{"compound": "MgZn2S3", "space_group": "Imm2", "system": "substitutional Dy impurity at the Mg site", "method": "ML-r2SCAN with HSE06 band edges", "remark": "further charges may be stable; 4f levels left out", "(+/0) thermodynamic transition level above the valence band edge [eV]": 3.48}
{"compound": "CaSn4O9", "space_group": "C2", "system": "native O interstitial", "method": "ML-r2SCAN with HSE06 band edges", "remark": "further charges may be stable", "(+/0) thermodynamic transition level above the valence band edge [eV]": 1.49}
{"compound": "Ti2Ni2InSb", "space_group": "I-42d", "system": "Ni vacancy", "method": "ML-r2SCAN with HSE06 band edges", "remark": "further charges may be stable", "(+/0) thermodynamic transition level above the valence band edge [eV]": 0.31}
{"compound": "SnS", "space_group": "Pnma", "system": "substitutional Sb impurity at the Sn site", "method": "ML-r2SCAN+rVV10 with HSE06 band edges", "remark": "further charges may be stable", "(+/0) thermodynamic transition level above the valence band edge [eV]": 1.15}
{"compound": "SrCuScSe3", "space_group": "P2_1/m", "system": "substitutional F impurity at the Se site", "method": "ML-HSE06", "remark": "further charges may be stable", "(+/0) thermodynamic transition level above the valence band edge [eV]": 1.29}
{"compound": "Si", "space_group": "Fd-3m", "system": "interstitial H atom", "method": "ML-r2SCAN", "remark": "further charges may be stable", "(+/0) thermodynamic transition level above the valence band edge [eV]": 0.72}
{"compound": "Er2MgSe4 spinel", "system": "substitutional Au impurity at the Se site", "method": "ML-HSE06", "remark": "further charges may be stable; 4f levels left out", "(+/0) thermodynamic transition level above the valence band edge [eV]": 1.49}
{"compound": "Ca2Ge3O8", "space_group": "C2/m", "system": "native O interstitial", "method": "ML-r2SCAN with HSE06 band edges", "remark": "further charges may be stable", "(+/0) thermodynamic transition level above the valence band edge [eV]": 1.39}
{"compound": "MgSiO3", "space_group": "R-3", "system": "substitutional Cr impurity at the Mg site", "method": "ML-r2SCAN with HSE06 band edges", "remark": "further charges may be stable", "(+/0) thermodynamic transition level above the valence band edge [eV]": 4.20}
{"compound": "SrMgS2", "space_group": "R-3m", "system": "substitutional N impurity at the S site", "method": "ML-HSE06", "remark": "further charges may be stable", "(+/0) thermodynamic transition level above the valence band edge [eV]": 0.90}
{"compound": "InGaS3", "space_group": "Cmc2_1", "system": "substitutional Sn impurity at the In site", "method": "ML-r2SCAN+rVV10 with HSE06 band edges", "remark": "further charges may be stable", "(+/0) thermodynamic transition level above the valence band edge [eV]": 2.01}
{"compound": "MgBe2S3", "space_group": "Cc", "system": "Ni on Mg's site", "method": "ML-r2SCAN with HSE06 band edges", "remark": "further charges may be stable", "(+/0) thermodynamic transition level above the valence band edge [eV]": 0.55}
{"compound": "TiGe2O6", "space_group": "P42/mnm", "system": "interstitial Ge", "method": "ML-r2SCAN with HSE06 band edges", "remark": "further charges may be stable", "(+/0) thermodynamic transition level above the valence band edge [eV]": 3.19}
{"compound": "YAl7Se12", "space_group": "Fddd", "system": "Se vacancy", "method": "ML-HSE06", "remark": "further charges may be stable", "(+/0) thermodynamic transition level above the valence band edge [eV]": 1.63}
{"compound": "Cd2TeSe", "space_group": "P-4m2", "system": "In on Cd's site", "method": "ML-r2SCAN+rVV10 with HSE06 band edges", "remark": "further charges may be stable", "(+/0) thermodynamic transition level above the valence band edge [eV]": 1.35}
{"compound": "AgMg2AlSe4", "space_group": "I-42m", "system": "substitutional Ba impurity at the Ag site", "method": "ML-HSE06", "remark": "further charges may be stable", "(+/0) thermodynamic transition level above the valence band edge [eV]": 2.90}
{"compound": "Ca4TiN4", "space_group": "P-1", "system": "substitutional Sm impurity at the Ca site", "method": "ML-r2SCAN with HSE06 band edges", "remark": "further charges may be stable; 4f levels left out", "(+/0) thermodynamic transition level above the valence band edge [eV]": 2.34}
{"compound": "AlF3", "space_group": "Cmcm", "system": "substitutional S impurity at the F site", "method": "ML-HSE06", "remark": "further charges may be stable", "(+/0) thermodynamic transition level above the valence band edge [eV]": 3.65}
{"compound": "YScSe3", "space_group": "C2/m", "system": "substitutional Zr impurity at the Sc site", "method": "ML-HSE06", "remark": "further charges may be stable", "(+/0) thermodynamic transition level above the valence band edge [eV]": 1.36}
{"compound": "Ba2P2Se6", "space_group": "P21/c", "system": "N on Se's site", "method": "ML-r2SCAN+rVV10 with HSE06 band edges", "remark": "further charges may be stable", "(+/0) thermodynamic transition level above the valence band edge [eV]": 0.45}
{"compound": "LiSn2As3", "space_group": "Cc", "system": "substitutional Te impurity at the As site", "method": "ML-DD-RSH-CAM", "remark": "further charges may be stable", "(+/0) thermodynamic transition level above the valence band edge [eV]": 0.89}
{"compound": "Cu2CdSiTe2Se2", "space_group": "Fmm2", "system": "substitutional In impurity at the Cd site", "method": "ML-DD-RSH-CAM", "remark": "further charges may be stable", "(+/0) thermodynamic transition level above the valence band edge [eV]": 1.19}
{"compound": "La6WO12", "space_group": "R-3", "system": "substitutional Cl impurity at the O site", "method": "ML-HSE06", "remark": "further charges may be stable", "(+/0) thermodynamic transition level above the valence band edge [eV]": 3.67}
{"compound": "CaZrO3", "space_group": "Pnma", "system": "substitutional Nb impurity at the Zr site", "method": "ML-r2SCAN with HSE06 band edges", "remark": "further charges may be stable", "(+/0) thermodynamic transition level above the valence band edge [eV]": 4.45}